# Approximate values from a learned model for materials that may not exist (not simulated directly)

compound, symmetry, case, theory, result
CsTi2SbO6, R3, -, ML-r²SCAN, mean lattice thermal conductivity with one isotope of each element at 300 K by the Boltzmann equation in r2SCAN 2.8 W/(m K)
Ag2Er2O(BO3)2, P21/c, at 300 K, ML-r²SCAN, isotopically pure lattice thermal conductivity 1.6 W/(m K)
MgZnBeS3, R3m, temperature: 300, ML-r²SCAN+rVV10, mean lattice thermal conductivity with one isotope of each element at 300 K by the Boltzmann equation in r2SCAN 18 W/(m K)
Ba2SrS3, P-3m1, at 300 K, ML-r²SCAN+rVV10, isotopically pure lattice thermal conductivity 5 W/(m K)
K3Tl2Po4P11Pt2, Pm, at 300 K, ML-r²SCAN+rVV10, isotopically pure lattice thermal conductivity 0.9 W/(m K)
ScInCu2AgBSe6, I4mm, -, ML-r²SCAN, mean lattice thermal conductivity with one isotope of each element at 300 K by the Boltzmann equation in r2SCAN 0.7 W/(m K)
Ba3TiS5, I4/mcm, at 300 K, ML-r²SCAN+rVV10, isotopically pure lattice thermal conductivity 0.9 W/(m K)
NaNbSe2, P63/mmc, temperature: 300, ML-r²SCAN, mean lattice thermal conductivity with one isotope of each element at 300 K by the Boltzmann equation in r2SCAN 9 W/(m K)
ScGa3As4, P63mc, temperature: 300, ML-r²SCAN, mean lattice thermal conductivity with one isotope of each element at 300 K by the Boltzmann equation in r2SCAN 13 W/(m K)
Mg2TeS, Cm, at 300 K, ML-r²SCAN, isotopically pure lattice thermal conductivity 9 W/(m K)
WPo2, P63/mmc, -, ML-r²SCAN+rVV10, mean lattice thermal conductivity with one isotope of each element at 300 K by the Boltzmann equation in r2SCAN 10 W/(m K)
TlVCl3, P63/mmc, at 300 K, ML-r²SCAN+U+rVV10, isotopically pure lattice thermal conductivity 1.0 W/(m K)